At the ML-DFT-r2SCAN level, Mg3Pd2CuGa3 (#189) shows a resistivity times mean free path of 13.9 ×10⁻¹⁶ Ω m².